Rough figures, taken from calculations and perturbed at random

* monoclinic HfO2, Zr–Mg complex (Zr_Hf–Mg_Hf): approximate HSE06 binding energy (positive if they attract) (Mg_Hf(0) + Zr_Hf(0) → Mg_Hf–Zr_Hf(0)) -0.19 eV
* 4H-SiC in P6_3mc, #186, vacancy–vacancy complex (V_C–V_C): approximate HSE06 binding energy (positive if they attract) (v_C(-1) + v_C(-1) → v_C–v_C(-2)) 2.18 eV
* monoclinic Ga2O3, Sn–F complex (Sn_Ga–F_O): approximate HSE06 binding energy (positive if they attract) (F_O(+1) + Sn_Ga(+1) → F_O–Sn_Ga(+2)) -0.78 eV